Learned estimates of DFT results:

Within ML-r2SCAN+rVV10, Ca2HfZrSe2S10 (No. 6) (at 300 K) is found to have a kL (no isotope scattering) of 2.3 W m-1 K-1.